Within ML-HSE06 hybrid DFT, Al1 Cl2 Li5 N2 [Immm, #71] is found to have a refractive index of 1.83.